These calculated values have been blurred a little, so none is exact

ferroelectric orthorhombic hafnium oxide, Zr<sub>Hf</sub>–Zr<sub>Hf</sub> complex | approximate hybrid DFT (HSE06) | binding energy (Fermi energy at the conduction band edge, energy released on pairing): -0.17 eV